Learned estimates of DFT results for materials that may not exist (not first-principles results)

ML-r2SCAN meta-GGA run on Zn7GaNi14IrRu in Cmm2, #35 finished: hydrostatic bulk modulus = 191 GPa
ML-r2SCAN meta-GGA run on Ba3ScRu2O9 in P-3m1, #164 finished: hydrostatic bulk modulus = 166 GPa
ML-r2SCAN meta-GGA run on LaPtBeO in P4/nmm, #129 finished: hydrostatic bulk modulus = 119 GPa
ML-r2SCAN meta-GGA run on Zr4IrAg3 in Pmm2 finished: hydrostatic bulk modulus = 123 GPa